Approximate values from a learned model for possibly hypothetical materials (not simulated directly).

With ML-r2SCAN, we obtain for rhombohedral CuF6Ru (space group R-3, rhombohedral) an effective mass of electrons in the (001) plane of 5 m_0.